Output of a DFT surrogate.

[ML-r2SCAN+rVV10 with HSE06 band edges] BaPd (010) deposited on B (10-11) (remark: this method failed a lab check): n-type Schottky barrier height = 1.57 eV
[ML-r2SCAN+rVV10] Rh (111)/Hf-terminated HfB2 (0001) (aluminium diboride structure) stack (remark: this method failed a lab check): work of separation W_sep = 6.14 J/m^2
[ML-HSE06 + SOC] CdSe/GaSb grown on Zn0.5625Mg0.4375Te(001) (remark: this method failed a lab check): conduction band lineup (GaSb measured from CdSe) = 0.55 eV
[ML-DFT-r2SCAN] monoclinic ZnCaLi (C2/m, no. 12): rigidity modulus = 11.7 GPa
[ML-DFT-r2SCAN] monoclinic CaSr2H6 (P2_1/c, no. 14), (10-1) face, from the bulk band edges: E_vac − E_VBM = 5.02 eV
[ML-DFT-r2SCAN] tetragonal Fe9Ga2Ti3Ge7 (I4/mmm, no. 139): ωp = 1.74 eV
[ML-r2SCAN+rVV10] Sc2BeTe4 (Pnma): rigidity modulus = 27.2 GPa
[ML-RPBE] rhombohedral RhBO3 (R-3c, no. 167), (10-14) face: N adsorption energy (RPBE) = 1.47 eV